Estimates for ideal, clean interfaces

At the ML-predicted r²SCAN+rVV10 level, TaB(001) [Cmcm] on PdCu3(110) [Pm-3m] shows a work of separation of 4.42 J/m². At the ML-predicted r²SCAN+rVV10 level, Fm-3m Co(111) on P63/m PrBr3(10-10) (remark: this method failed a lab check: work of separation) shows a work of separation of 0.58 J/m². At the ML-predicted r²SCAN+rVV10 level, RbH(110) [Fm-3m] on AlSb(110) [F-43m] shows a work of separation of 1.18 J/m². At the ML-predicted r²SCAN+rVV10 level, I4/mmm Y2BiO2(101) on Fm-3m Yb(110) shows a work of separation of 1.81 J/m². At the ML-predicted r²SCAN+rVV10 level, a film of Re(0001) on Ti-terminated Ti2SnC(0001) (remark: this method has passed no lab check, and failed one on pairs that react) shows a work of separation of 5.24 J/m². At the ML-predicted r²SCAN+rVV10 level, Tl(10-11) [P63/mmc] on Cu(111) [Fm-3m] shows a work of separation of 1.77 J/m². According to ML-predicted r²SCAN+rVV10, V(100) [Im-3m] on Ni2In3(01-11) [P-3m1] has a work of separation of 3.62 J/m². At the ML-predicted r²SCAN+rVV10 level, ScSi(010) [Cmcm] on Sb2AsS2(20-1) [C2/m] (remark: this method failed a lab check: work of separation) shows a work of separation of 1.29 J/m². At the ML-predicted r²SCAN+rVV10 level, YGe3(010) [Cmcm] on Cu3Al(001) [Pmmn] shows a work of separation of 2.69 J/m². According to ML-predicted r²SCAN+rVV10, CuAu3(111) [Pm-3m] on RbBr(110) [Fm-3m] (remark: this method failed a lab check: work of separation) has a work of separation of 0.46 J/m². According to ML-predicted r²SCAN+rVV10, Li(110) on LaScO3(001) (orthorhombic perovskite structure) (remark: this method failed a lab check: a work of adhesion's change between two substrates) has a work of separation of 1.14 J/m². At the ML-predicted r²SCAN+rVV10 level, P4/nmm SmSF(001) on P-43m Cu3NbS4(100) shows a work of separation of 0.73 J/m². At the ML-predicted r²SCAN+rVV10 level, Zn(0001) on B-ended MgB2(10−14) (aluminium diboride structure) (remark: this method has passed no lab check, and failed one on pairs that react) shows a work of separation of 1.42 J/m². According to ML-predicted r²SCAN+rVV10, TaN(10-11) [P-6m2] on SrPd2(110) [Fd-3m] has a work of separation of 3.21 J/m². At the ML-predicted r²SCAN+rVV10 level, Pt(110) [Fm-3m] on PbO(100) [Pbcm] (remark: this method failed a lab check: work of separation) shows a work of separation of 1.22 J/m². According to ML-predicted r²SCAN+rVV10, AuZn(100) [Pm-3m] on Cu2O(111) [Pn-3m] (remark: this method failed a lab check: work of separation) has a work of separation of 2.03 J/m². At the ML-predicted r²SCAN+rVV10 level, P6/mmm ScB2(10-11) on Pm-3m TiIr3(110) shows a work of separation of 4.54 J/m². According to ML-predicted r²SCAN+rVV10, SrTiO3(110) [Pm-3m] on CoAl2O4(100) [Fd-3m] has a work of separation of 2.54 J/m². At the ML-predicted r²SCAN+rVV10 level, Pm-3m LaPb3(110) on P63/mmc Ru(0001) shows a work of separation of 2.59 J/m². According to ML-predicted r²SCAN+rVV10, Fm-3m Pd(110) on Pnma SrSnO3(001) (remark: this method failed a lab check: work of separation) has a work of separation of 1.8 J/m². At the ML-predicted r²SCAN+rVV10 level, Na2PtO2(010) [Immm] on HgI2(001) [P42/nmc] shows a work of separation of 0.51 J/m². At the ML-predicted r²SCAN+rVV10 level, PdCoO2(0001) [R-3m] on SiO2(100) [P41212] (remark: this method failed a lab check: work of separation) shows a work of separation of 2.84 J/m². According to ML-predicted r²SCAN+rVV10, TiSi2(111) [Fddd] on ScPt3(110) [Pm-3m] has a work of separation of 4.4 J/m². According to ML-predicted r²SCAN+rVV10, a film of Rh(111) on YB6(111) (remark: this method has passed no lab check, and failed one on pairs that react) has a work of separation of 3.69 J/m².